All values below are estimates from a machine-learned model of what the named method would give, not calculations or measurements. Some random noise has been added.

ML-predicted HSE06 puts the sequential binding energy (energy with which the preformed neutral cluster holds one further neutral interstitial) for the defect in silicon made by adding one Hf atom in an interstitial position to a vacancy decorated with four As on adjacent substitutional sites at 1.74 eV.
Method: ML-predicted HSE06; property: pair binding energy; structure: a pair of adjacent defects in SiGe (F-43m) comprising a single Ta interstitial and W at an interstitial site (remark: all defects neutral); value: 0.8 eV.
ML-predicted HSE06 interstitial trapping energy (energy before capture minus energy after, neutral charge states throughout) for the S_i defect attached to the vacancy-centred AlV cluster in Si: about 5.1 eV.
The ML-predicted HSE06 value of the pair binding energy (neutral charge states, negative if unbound) for fluorite CaF2 with Au substituting for Ca sitting right next to Pd at an interstitial site is 7.5 eV.
ML-predicted r2SCAN+rVV10 predicts the relaxed separation work (lower of the values for leaving the impurity on the film or on the substrate) for the Ir(111)/K2NiF4-type Sr2TiO4(001) boundary decorated with 0.29 ML of S (remark: this method failed a lab check: a work of adhesion's change between two substrates) to be 0.72 J/m².
Within ML-predicted r2SCAN, the relaxed adhesion energy (work per area to split the interface, minimized over which surface keeps the impurity) for Na(110) on rock salt-type BaO(001) with 13.1 H atoms per square nanometre trapped beneath the film (remark: not checked against measurements) comes to about 0.76 J/m2.
In the ML-predicted r2SCAN description of an interface holding 0.42 ML of Si between W(110) and YF3(001) (β-YF3 structure) (remark: not checked against measurements), the interfacial work of separation (both surfaces relaxed, impurity retained by the one that binds it more strongly) is about 0.5 J/m2.
The ML-predicted HSE06 functional places the pair binding energy for In substituting for Si adjacent to Sb occupying one Ge site in SiGe (F-43m) (remark: all defects neutral) at 1.5 eV.
For a pair of adjacent defects in Al2O3 (R-3c) comprising W on the Al sublattice and P at a site normally held by O, the pairing energy (isolated neutral defects minus neutral pair, positive if bound) expected from ML-predicted HSE06 is about 1.93 eV.
ML-predicted HSE06 puts the pair binding strength (energy by which the neutral pair lies below its separate neutral constituents) for the Ag_Ge substitutional defect with an extra Co atom between lattice sites as its nearest neighbour in SiGe (F-43m) at 1.6 eV.
According to ML-predicted r2SCAN+rVV10, the relaxed work of separation (impurity left on the energetically preferred surface) for a film of Ag(001) on tetragonal zirconia-type ZrO2(101) with C at a dose of 1.0e15 cm^-2 at the interface (remark: this method failed a lab check: a work of adhesion's change between two substrates) equals 0.56 J/m².
The ML-predicted r2SCAN data give the relaxed work of separation (impurity left on the energetically preferred surface) for the Ag(001)/CoSi2(111) (fluorite structure) interface with 6.1e14 atoms/cm² of C (remark: not checked against measurements) as 1.11 J/m2.
Result for substitutional Be at the buried interface of amorphous ZrO1.71N0.19-covered SiGe3(001) (remark: an idealized interface; a learned potential made the glass), ML-predicted r2SCAN level, interfacial segregation energy: -1.2 eV.
With the ML-predicted HSE06 functional, the binding energy for a defect pair in SnO2 with the Au_i defect next to a single Au atom replacing Sn (remark: all defects neutral) works out to 1.8 eV.
In ML-predicted HSE06, the trap binding energy (last interstitial only, all species neutral, positive if trapped) associated with Na at an interstitial site added to the vacancy-centred P4V cluster in Ge is 2.5 eV.
